Estimates, from a fitted model

# ML-estimated formation energy [eV per atom]; ML-estimated atomic volume [Å³]; ML-estimated bulk modulus [gigapascals]; ML-estimated melting point [kelvin]; ML-estimated room-temperature thermal conductivity [W/(m K)]
HfNb2 | -0.05 19.53 140 2100 17.2
Cl3Cs2F2Sb | -2.10 29.5 13.3 650 0.497
Er5Si3 | -0.84 23.2 79 2100 2.99
hexagonal EuRu2 [No. 194] | -0.13 18.38 132 1600 12.5
Zn3P | -0.16 18.01 60 780 4.18
Ni4PTm | -0.69 13.04 169 1700 20.5
monoclinic Br2H5IO6 [No. 14] | -0.44 13.64 15.8 360 0.79
Ag2SnTe3 | -0.15 32.1 36.0 830 0.57
ClScSe7Zn6 | -1.04 23.2 51 1500 1.71
cubic CdP [No. 216] | -0.18 21.6 67 1000 2.72
MgNb2Se4 | -1.14 20.6 79 1700 3.23
F21Rh2Ta3 | -2.83 13.46 23.0 680 1.61
HoMg2 | -0.11 25.6 45.9 1200 18.1
AlTa3 | -0.16 17.35 202 2300 11.9
Al5Au4Fe | -0.36 15.71 138 1200 17.9
CI2Y2 | -1.23 27.5 35.3 1500 2.37